Approximate values from a learned model (not first-principles results).

With ML-r2SCAN, we obtain for Ni2NbIn (space group Fm-3m) a predicted band gap of 0.00 eV.

Calculations on Cu5Si2S (space group I4/mmm) with ML-rev-vdW-DF2 yield a predicted band gap of 0.00 eV.